Surrogate-model predictions for known or invented materials

Ga2Mg2O5 (P-1), V_O defect by ML-HSE06 hybrid DFT (remark: further charges may be stable) => acceptor ionization energy (0/1−) 4.9 eV
GeO2 (germanium oxide) (P42/mnm), N_O defect by ML-DD-RSH-CAM (remark: further charges may be stable) => acceptor ionization energy (0/1−) 3.4 eV
Cl5FTl2Zr (I4mm), Zr_F defect by ML-r²SCAN+rVV10 with HSE06 band edges (remark: further charges may be stable) => acceptor ionization energy (0/1−) 3.5 eV
BaS3 (barium trisulfide) (P-421m), Cl_S defect by ML-r²SCAN+rVV10 with HSE06 band edges (remark: further charges may be stable) => acceptor ionization energy (0/1−) 1.1 eV
Ca3Ga2P4 (C2/c), Ga_Ca defect by ML-HSE06 hybrid DFT (remark: further charges may be stable) => acceptor ionization energy (0/1−) 0.6 eV
Ba2ZrO4 (I4/mmm), Al on Zr's site by ML-HSE06 hybrid DFT (remark: further charges may be stable) => acceptor ionization energy (0/1−) 0.8 eV
AsCdF7 (P-1), Cu_Cd defect by ML-HSE06 hybrid DFT (remark: further charges may be stable) => acceptor ionization energy (0/1−) 4.3 eV
BaBeS2 (Pmc21), Be on Ba's site by ML-r²SCAN+rVV10 with HSE06 band edges (remark: further charges may be stable) => acceptor ionization energy (0/1−) 2.7 eV
HgNa2O2 (I4/mmm), F_O defect by ML-r²SCAN with HSE06 band edges (remark: further charges may be stable) => acceptor ionization energy (0/1−) 2.3 eV
CuInS4Si (I-4), Cl_S defect by ML-HSE06 hybrid DFT (remark: further charges may be stable) => acceptor ionization energy (0/1−) 2.2 eV
CaIn2S4 (calcium indium sulfide) (Cccm), Li_Ca defect by ML-DD-RSH-CAM (remark: further charges may be stable) => acceptor ionization energy (0/1−) 0.6 eV
AgMoO8TeV (P2/c), Ag_O defect by ML-r²SCAN with HSE06 band edges (remark: further charges may be stable) => acceptor ionization energy (0/1−) 2.5 eV
Cu4SnP10 (R3m), N on P's site by ML-r²SCAN with HSE06 band edges (remark: further charges may be stable) => acceptor ionization energy (0/1−) 1.2 eV
ZnGa2Se4 (I-4), As on Se's site by ML-HSE06 hybrid DFT (remark: further charges may be stable) => acceptor ionization energy (0/1−) 1.1 eV
BaSi21Ge2P30 (P1), Ga on Si's site by ML-HSE06 hybrid DFT (remark: further charges may be stable) => acceptor ionization energy (0/1−) 0.2 eV